{"formula": "CuCeIn2W4", "sg": "I-42m", "xc": "ML-r2SCAN+rVV10", "Drude plasma frequency [eV]": 2.79}
{"formula": "Ba4Sb3Si", "sg": "Pmm2, orthorhombic", "xc": "ML-DFT-r2SCAN", "bulk modulus B_0 [GPa]": 30.7}